Machine-learning estimates, not calculations

[ML-r2SCAN+rVV10] Pnma Ir3Si4(100) on P4/mmm FePt(001): work of separation = 4.25 J m-2
[ML-r2SCAN+rVV10] nickel diantimonide (101)/tungsten monoboride (112): work of separation = 1.99 J m-2
[ML-r2SCAN+rVV10] thortveitite-type yttrium disilicate (110)–osmium(0001) interface (remark: this method failed a lab check: a work of adhesion's change between two substrates): work of separation = 1.05 J m-2
[ML-r2SCAN+rVV10] silver(110)/zirconium digermanide (010): work of separation = 2.03 J m-2
[ML-r2SCAN+rVV10] PtCoO2(0001)/tantalum phosphide (001): work of separation = 7.29 J m-2
[ML-r2SCAN+rVV10] tantalum(110)/lanthanum indate (100) (remark: this method failed a lab check: work of separation): work of separation = 3.27 J m-2
[ML-r2SCAN+rVV10] CoPt(001)/LaCuO2(01-12) (remark: this method failed a lab check: work of separation): work of separation = 1.6 J m-2
[ML-r2SCAN+rVV10] Pnma NiSi(111) on P2/c ScNbO4(110) (remark: this method failed a lab check: work of separation): work of separation = 1.42 J m-2
[ML-r2SCAN+rVV10] Pm-3m ThTe(111) on R-3m PtCoO2(01-12): work of separation = 3.27 J m-2
[ML-r2SCAN+rVV10] Pb(001) on Al2O3(01−12) (corundum structure) (remark: this method failed a lab check: a work of adhesion's change between two substrates): work of separation = 0.45 J m-2
[ML-r2SCAN+rVV10] P4/mmm FeNi(101) on P-1 Mg2V2O7(001) (remark: this method failed a lab check: work of separation): work of separation = 1.21 J m-2
[ML-r2SCAN+rVV10] Pt2B(0001)/TaRu(110): work of separation = 4.65 J m-2
[ML-r2SCAN+rVV10] titanium aluminide (110)/zirconium disilicide (010): work of separation = 3.69 J m-2
[ML-r2SCAN+rVV10] VTc(100)/BaMg2Sb2(0001) (remark: this method failed a lab check: work of separation): work of separation = 2.33 J m-2
[ML-r2SCAN+rVV10] nickel antimonide (0001)/cubic zinc sulfide (111)A (remark: this method failed a lab check: work of separation): work of separation = 2.12 J m-2
[ML-r2SCAN+rVV10] palladium(100)/V8N(100): work of separation = 5.35 J m-2
[ML-r2SCAN+rVV10] iridium(110)/yttrium oxyfluoride (0001) (remark: this method failed a lab check: work of separation): work of separation = 0.57 J m-2
[ML-r2SCAN+rVV10] copper(100)/silica(110) [I-42d] (remark: this method failed a lab check: work of separation): work of separation = 1.47 J m-2
[ML-r2SCAN+rVV10] Pnma PtSi(101) on Fm-3m Co2FeAl(110): work of separation = 3.42 J m-2
[ML-r2SCAN+rVV10] Nb4O5(201)/BaAu2P4(011) (remark: this method failed a lab check: work of separation): work of separation = 1.89 J m-2
[ML-r2SCAN+rVV10] Im-3m Nb(100) on I4/mcm Zr2Ni(101): work of separation = 3.85 J m-2
[ML-r2SCAN+rVV10] C2/m TaAs2(20-1) on Fm-3m Cu(111): work of separation = 2.42 J m-2
[ML-r2SCAN+rVV10] Zr3Si(100)/tungsten trioxide (001) (remark: this method failed a lab check: work of separation): work of separation = 3.95 J m-2
[ML-r2SCAN+rVV10] P63/mmc Zr2InN(0001) on Fd-3m Mg2GeO4(111) (remark: this method failed a lab check: work of separation): work of separation = 4.14 J m-2
[ML-r2SCAN+rVV10] TmAu(100)/aluminum fluoride (01-12) (remark: this method failed a lab check: work of separation): work of separation = 1.37 J m-2
[ML-r2SCAN+rVV10] Nb2AlC(0001)/YPt2(110): work of separation = 4.5 J m-2
[ML-r2SCAN+rVV10] iridium oxide (100)/Cs2P3(111) (remark: this method failed a lab check: work of separation): work of separation = 1.07 J m-2
[ML-r2SCAN+rVV10] sodium(111)/hexagonal molybdenum disulfide (0001) (remark: this method failed a lab check: work of separation): work of separation = 0.8 J m-2
[ML-r2SCAN+rVV10] RbO(011)/barium iodide (001): work of separation = 0.39 J m-2
[ML-r2SCAN+rVV10] Ba2Nb5O9(001)/dimolybdenum nitride (001): work of separation = 3.24 J m-2
[ML-r2SCAN+rVV10] platinum digermanide (110)/KSmS2(10-14) (remark: this method failed a lab check: work of separation): work of separation = 0.68 J m-2
[ML-r2SCAN+rVV10] copper(110)/ferric oxide (01-12) (remark: this method failed a lab check: work of separation): work of separation = 1.55 J m-2